Estimates, from a fitted model

Columns: ML-estimated mean atomic volume [Å³]; ML-estimated Debye temperature Θ_D [K]; ML-estimated formation enthalpy [eV/atom]
Rb4Nb11Sc30 26.0, 250, -0.06
Lu8 O19 Pb1 Sr6 14.89, 360, -3.42
Cl6 Cu1 H6 K2 O4 Si4 19.03, 230, -1.42
Co1 Cs1 P1 28.0, 190, -0.51
K2 O8 Se2 Zn1 15.88, 280, -1.42
Ba4 Cl1 Na1 O10 Si3 16.73, 360, -3.21
KNdBSe5 25.9, 180, -1.08
MnGeC5I3O5 23.6, 170, -0.72
C5 Ti6 11.08, 860, -0.96
NaCa2RuWF12 14.02, 300, -3.09
Al1 K3 Sb2 36.5, 170, -0.54
Bi1 In3 S6 23.2, 220, -0.60
Cd2GeS4 23.4, 240, -0.67
cubic Be1 F6 Li2 Na1 (Fm-3m, cubic) 10.81, 430, -3.14
NiH2C2BrN3 13.17, 280, -0.02
Fm-3m YCo2Sn 16.84, 340, -0.44
Al2 Pb1 Y1 21.9, 290, -0.45
FeH8O4F2 8.43, 420, -1.31
Na0.5Li1.5SnC4O8 12.02, 350, -1.55
Dy1 Rb1 Te2 36.8, 180, -1.58
Mg1 Sb1 27.2, 250, -0.37
O29 Sr12 Zn17 13.51, 410, -2.33
Bi2 Cl14 H6 Na1 Si3 24.0, 150, -0.98
H3SeCBr3 20.0, 150, -0.14